Properties predicted by machine learning for materials that may not exist (not simulated directly)

When Ca3Ag2Mg7 [R-3m] is calculated with ML-r2SCAN, the resistivity at 300 K is 12.5 μΩ cm.
We ran ML-r2SCAN on Sn18Ni3CoMn7Th6 [Cmmm] and found that its resistivity at 300 K is 88 μΩ cm.
We ran ML-r2SCAN on Sr2CuSi2Ni2 [P-1] and found that its resistivity at 300 K is 26.0 μΩ cm.
We ran ML-r2SCAN on GaW4C3 [P63/mmc] and found that its resistivity at 300 K is 48 μΩ cm.